Surrogate-model predictions

tantalum phosphide (001)/molybdenum (100) junction by ML-estimated r2SCAN+rVV10 → work of separation (WoS) 4.8 J m⁻²